Estimates for ideal, clean interfaces

| crystal | method | remark | separation work [J/m^2] |
|---|---|---|---|
| P63/mmc LiO(0001) on Imma Zn2SnO4(101) [spinel (111)] | ML-predicted r²SCAN+rVV10 | - | 1.86 |
| P63/mcm Mn5Ge3(10-10) on Pm-3n Cr3Si(110) | ML-predicted r²SCAN+rVV10 | - | 4.32 |
| Pnnm PtGe2(110) on R-3m Sb(0001) | ML-predicted r²SCAN+rVV10 | - | 0.52 |
| face-centered cubic Ag(100)/cubic HoTl(110) stack | ML-predicted r²SCAN+rVV10 | - | 1.96 |
| orthorhombic PdF4(110)/cubic Co3O4(111) stack | ML-predicted r²SCAN+rVV10 | - | 1.89 |
| cubic FeRh(100)/ε-Cu15Si4(100) stack | ML-predicted r²SCAN+rVV10 | - | 3.56 |
| R-3m PtCoO2(11-20) on I41md TaAs(001) | ML-predicted r²SCAN+rVV10 | - | 4.7 |
| ε-Ni3N(10-11)/hexagonal SrAgP(10-12) stack | ML-predicted r²SCAN+rVV10 | this method failed a lab check: work of separation | 2.91 |